Machine-learning estimates, not calculations

{"compound": "hexagonal germanium dioxide", "system": "nearest-neighbor Ti_Ge–Sn_Ge pair", "method": "ML-hybrid DFT (HSE06)", "binding energy Eb (energy cost of separating the pair) for neutral defects [eV]": -0.02}
{"compound": "zincblende SiGe", "space_group": "F-43m", "system": "nearest-neighbor H_i–Ta_Ge pair, ordered alloy", "method": "ML-predicted hybrid DFT (HSE06)", "remark": "shallow levels aren't counted", "ε(0/2+) − Ev [eV]": 0.02}
{"compound": "zincblende aluminum arsenide", "space_group": "F-43m", "system": "nearest-neighbor O_i–Cl_As pair", "method": "ML-predicted hybrid DFT (HSE06)", "binding energy Eb (energy cost of separating the pair) for Cl_As•• + O_i× -> (Cl_As–O_i)•• [eV]": 0.38}
{"compound": "wurtzite beryllium oxide", "system": "Ge hopping between interstitial positions, q = +2", "method": "ML-estimated DFT (r2SCAN)", "migration barrier [eV]": 1.52}
{"compound": "corundum (alumina)", "system": "nearest-neighbor F_O–Ca_Al pair", "method": "ML-hybrid DFT (HSE06)", "binding energy Eb (energy cost of separating the pair) for Ca_Al× + F_O• -> (Ca_Al–F_O)• [eV]": 0.63}
{"compound": "rutile SnO2", "space_group": "P42/mnm", "system": "As on Sn's site next to C on Sn's site", "method": "ML-predicted hybrid DFT (HSE06)", "binding energy Eb (energy cost of separating the pair) for As_Sn• + C_Sn× -> (As_Sn–C_Sn)• [eV]": 0.54}
{"compound": "wurtzite gallium nitride", "system": "nearest-neighbor N_i–Ga_i pair", "method": "surrogate hybrid DFT (HSE06)", "binding energy Eb (energy cost of separating the pair) for Ga_i•• + N_i× -> (Ga_i–N_i)•• [eV]": 2.69}
{"compound": "fluorite-type calcium fluoride", "system": "I hopping between interstitial positions, q = +3", "method": "ML-estimated hybrid DFT (HSE06)", "migration barrier [eV]": 2.02}
{"compound": "beta-Si3N4", "space_group": "P63/m", "system": "Be on Si's site next to Re on Si's site", "method": "surrogate hybrid DFT (HSE06)", "remark": "shallow levels aren't counted", "ε(3−/2−) − Ev [eV]": 5.27}
{"compound": "hafnium silicate", "space_group": "I4_1/amd", "system": "nearest-neighbor Ta_Hf–Al_Hf pair", "method": "ML-predicted hybrid DFT (HSE06)", "binding energy Eb (energy cost of separating the pair) for p-type limit, EF = Ev [eV]": -0.23}
{"compound": "rutile (titanium dioxide)", "system": "nearest-neighbor V_Ti–Lu_Ti pair", "method": "ML-estimated hybrid DFT (HSE06)", "binding energy Eb (energy cost of separating the pair) for Lu_Ti′ + V_Ti′′′′ -> (Lu_Ti–V_Ti)′′′′′ [eV]": -0.14}
{"compound": "ferroelectric orthorhombic hafnium oxide", "system": "nearest-neighbor Si_O–Sc_Hf pair", "method": "surrogate hybrid DFT (HSE06)", "remark": "shallow levels aren't counted", "ε(1−/1+) − Ev [eV]": 3.26}
{"compound": "2H-molybdenum disulfide", "space_group": "P6_3/mmc", "system": "nearest-neighbor W_Mo–W_Mo pair", "method": "ML-estimated hybrid DFT (HSE06)", "binding energy Eb (energy cost of separating the pair) for p-type limit, EF = Ev [eV]": -0.17}
{"compound": "3C-silicon carbide", "system": "W hopping between interstitial positions, q = +4", "method": "ML-predicted DFT (r2SCAN)", "migration barrier [eV]": 2.7}
{"compound": "cubic indium oxide", "system": "nearest-neighbor N_i–Se_O pair", "method": "ML-predicted hybrid DFT (HSE06)", "binding energy Eb (energy cost of separating the pair) for Se_O•• + N_i• -> (Se_O–N_i)••• [eV]": 0.04}
{"compound": "HZO", "space_group": "Pc", "system": "nearest-neighbor Cu_i–La_Zr pair, ordered alloy", "method": "ML-estimated hybrid DFT (HSE06)", "binding energy Eb (energy cost of separating the pair) for La_Zr′ + Cu_i′ -> (La_Zr–Cu_i)′′ [eV]": 0.31}
{"compound": "diamond cubic Si", "space_group": "Fd-3m", "system": "Zn on Si's site next to interstitial K", "method": "estimated hybrid DFT (HSE06)", "remark": "shallow levels aren't counted", "Ec − ε(1−/0) [eV]": 0.81}
{"compound": "ZrO2", "space_group": "P42/nmc", "system": "N migration by the vacancy mechanism, tetragonal, on O's site, paired with a vacancy of O, charge +1", "method": "ML-DFT (r2SCAN)", "migration barrier [eV]": 1.12}
{"compound": "β-Ga2O3", "space_group": "C2/m", "system": "Ca on Ga's site next to a vacancy of Ga", "method": "ML-hybrid DFT (HSE06)", "binding energy Eb (energy cost of separating the pair) for Ca_Ga′ + V_Ga′′′ -> (Ca_Ga–V_Ga)′′′′ [eV]": -0.66}
{"compound": "diamond (carbon)", "system": "nearest-neighbor Ni_i–Mg_C pair", "method": "ML-hybrid DFT (HSE06)", "binding energy Eb (energy cost of separating the pair) for EF = Ev + Eg/2 [eV]": 3.78}
{"compound": "ceria (CeO2)", "system": "nearest-neighbor Sc_Ce–Cl_O pair", "method": "estimated hybrid DFT (HSE06)", "binding energy Eb (energy cost of separating the pair) for neutral defects [eV]": 3.69}
{"compound": "zincite (zinc oxide)", "system": "nearest-neighbor Cu_Zn–Cu_Zn pair", "method": "estimated hybrid DFT (HSE06)", "remark": "shallow levels aren't counted", "ε(0/1+) − Ev [eV]": 0.23}
{"compound": "α-SnO", "space_group": "P4/nmm", "system": "Cu on Sn's site next to interstitial F", "method": "ML-predicted hybrid DFT (HSE06)", "remark": "shallow levels aren't counted", "ε(0/1+) − Ev [eV]": 0.01}
{"compound": "zincblende gallium arsenide", "system": "nearest-neighbor Si_As–Sc_Ga pair", "method": "ML-predicted hybrid DFT (HSE06)", "remark": "shallow levels aren't counted", "ε(1−/0) − Ev [eV]": 0.15}
{"compound": "zinc-blende ZnSe", "space_group": "F-43m", "system": "Si on Se's site next to interstitial H", "method": "ML-estimated hybrid DFT (HSE06)", "binding energy Eb (energy cost of separating the pair) for Si_Se′ + H_i• -> (Si_Se–H_i)× [eV]": 1.45}
{"compound": "cubic scandium oxide", "space_group": "Ia-3", "system": "nearest-neighbor Ti_Sc–Be_Sc pair", "method": "surrogate hybrid DFT (HSE06)", "binding energy Eb (energy cost of separating the pair) for Be_Sc× + Ti_Sc• -> (Be_Sc–Ti_Sc)• [eV]": 0.27}
{"compound": "c-boron nitride", "system": "nearest-neighbor Sr_B–Li_B pair", "method": "ML-predicted hybrid DFT (HSE06)", "remark": "shallow levels aren't counted", "ε(0/1+) − Ev [eV]": 1.07}
{"compound": "α-quartz SiO2", "space_group": "P3221", "system": "Se on O's site next to interstitial Fe", "method": "surrogate hybrid DFT (HSE06)", "binding energy Eb (energy cost of separating the pair) for Se_O× + Fe_i× -> (Se_O–Fe_i)× [eV]": 0.4}
{"compound": "ZB indium phosphide", "system": "nearest-neighbor V_In–As_P pair", "method": "surrogate hybrid DFT (HSE06)", "binding energy Eb (energy cost of separating the pair) for As_P× + V_In′′′ -> (As_P–V_In)′′′ [eV]": 0.27}
{"compound": "cuprite (cuprous oxide)", "system": "nearest-neighbor C_i–Sn_Cu pair", "method": "ML-hybrid DFT (HSE06)", "binding energy Eb (energy cost of separating the pair) for EF = Ev + Eg/2 [eV]": 0.91}
{"compound": "wurtzite aluminum nitride", "space_group": "P6_3mc", "system": "nearest-neighbor Na_i–Sn_Al pair", "method": "ML-estimated hybrid DFT (HSE06)", "binding energy Eb (energy cost of separating the pair) for neutral defects [eV]": 2.29}